Machine-learning estimates, not calculations

* film of cubic PtAl(110) on tetragonal Ca4Sb2O(001): ML-estimated r2SCAN+rVV10 (remark: this method failed a lab check: work of separation) work of separation 1.6 J/m²
* Pm-3n Nb3Te(111) on Fd-3m Si(111): ML-estimated r2SCAN+rVV10 (remark: this method failed a lab check: work of separation) work of separation 3.7 J/m²